Learned estimates of DFT results for known or invented materials (not simulated directly):

In2O3 (Ia-3, #206), Ni on the In site (NiIn) / ML-HSE06 hybrid DFT (remark: further charges may be stable) / ε(0/-1) − Ev: 1.46 eV
InCo2 (P4/mmm), (103) surface / ML-r2SCAN meta-GGA / surface formation energy: 1.20 J m⁻²
amorphous Sb37Te23Se40 (at.%) / ML-r2SCAN with HSE06's shift (remark: a learned potential made the glass; this method failed a lab check) / estimated Tauc band gap: 1.03 eV
Ca2ZnSb2 (P21/c, #14), (10-4) facet, from the bulk band edges / ML-r2SCAN+rVV10 / ionization potential (IP): 3.72 eV
monolayer WSi2N4 on HfSiS / ML-r2SCAN+rVV10 / unrelaxed work of separation W_sep: 0.32 J m⁻²
orthorhombic Y(CO3)(OH) / ML-r2SCAN meta-GGA / mh*: 5.1 m₀
amorphous Sb21Ge9Se46Te24 / ML-r2SCAN+rVV10 (remark: a learned potential made the glass) / formation energy: -0.10 eV atom⁻¹
Sc2MgAg (P4/mmm, #123) / ML-r2SCAN meta-GGA / estimated band-gap energy: 0.00 eV